Surrogate-model predictions

[estimated HSE06] ZrO2 (P42/nmc), interstitial Ge atom [+4], tetragonal: migration enthalpy = 2.36 eV
[estimated r2SCAN] WSe2 (P63/mmc), B interstitial, q = -1, bulk 2H: migration energy = 1.28 eV
[surrogate HSE06] β-Ga2O3, N at an O site paired with interstitial Cu (remark: shallow levels aren't counted): transition level above valence band (+2/+1) = 1.47 eV
[ML-HSE06] 4H-SiC (P63mc), Mn on C's site next to interstitial H (remark: shallow levels aren't counted): 0/-1 charge-state transition energy above the VBM = 2.32 eV
[ML-estimated HSE06] monoclinic HfO2 (P21/c), Cd on Hf's site next to Sn on Hf's site (remark: shallow levels aren't counted): 0/-2 level, VBM-referenced = 1.17 eV
[ML-predicted HSE06] wurtzite GaN, 1NN complex of the Br_N substitutional defect with Be occupying one Ga site: binding energy (positive if they attract) (Be_Ga(-1) + Br_N(+2) → Be_Ga–Br_N(+1)) = 2.01 eV
[ML-DFT-HSE06] IGZO (P2/m), complex of a vacancy on the Ga sublattice and a vanadium interstitial, compositionally ordered alloy: binding energy (positive if they attract) (v_Ga(-3) + vanadium_i(+2) → v_Ga–vanadium_i(-1)) = 4.46 eV
[ML-predicted HSE06] quartz-type GeO2, complex of C occupying one Ge site and one P atom in place of a host Ge atom at nearest-neighbour separation: binding energy (Fermi level at the conduction band's bottom) = 1.18 eV